{"compound": "Ti3Ir2Se4S4", "space_group": "C2/m", "method": "ML-r2SCAN+rVV10", "average linear thermal expansion coefficient at 300 K [ppm/°C]": 10.3}
{"compound": "Ga", "space_group": "I4/mmm, tetragonal", "system": "single molybdenum impurity atom", "method": "ML-r2SCAN", "heat of solution ΔH_sol from the pure element [eV]": 0.43}
{"compound": "non-crystalline 86TiO2-14PbO (mol%)", "method": "ML-r2SCAN", "remark": "a learned potential made the glass", "ε(0)": 32.4}
{"compound": "Mg-Zr-Ir-In compound MgZrIrIn", "space_group": "F-43m, cubic", "system": "Sn-for-In substitution", "method": "ML-HSE06", "remark": "further charges may be stable", "(0/1+) CTL above the VBM [eV]": 1.11}
{"compound": "Na2Y2TeSe6", "space_group": "Cm", "method": "ML-r2SCAN", "formation energy from the elements [eV atom⁻¹]": -1.40}
{"compound": "KFeCuO3 (potassium iron copper oxide)", "space_group": "P1, triclinic", "method": "ML-r2SCAN and HSE06", "ε_∞": 3.69}
{"compound": "MgAl2Te4 (magnesium aluminum telluride)", "space_group": "R-3m, rhombohedral", "method": "ML-r2SCAN", "formation energy from the elements [eV atom⁻¹]": -0.69}
{"compound": "Ga0.875In0.125Sb–Cd0.375Mg0.625S0.0625Se0.9375 heterointerface (substrate: AlP(001))", "method": "ML-HSE06 + spin-orbit coupling", "remark": "this method failed a lab check", "hole barrier from In0.125Ga0.875Sb into Cd0.375Mg0.625S0.0625Se0.9375 [eV]": 2.39}
{"compound": "Al (111)/1L-phosphorene contact", "method": "ML-r2SCAN+rVV10", "energy per unit area to separate the interface into unrelaxed slabs [J/m^2]": 0.70}
{"compound": "B16 Ca1 Hf31 N16(110)", "space_group": "Cm, monoclinic", "method": "ML-r2SCAN", "specific surface energy [J/m^2]": 2.17}
{"compound": "As3 Hf3 P4 Pd9 Rb2(110)", "space_group": "Immm, orthorhombic", "method": "ML-r2SCAN+rVV10", "specific surface energy [J/m^2]": 0.98}
{"compound": "non-crystalline 55.1SiO2-36.8GeO2-8.1P2O5 (mol%)", "method": "ML-r2SCAN+rVV10", "remark": "a learned potential made the glass", "formation energy per atom [eV atom⁻¹]": -2.43}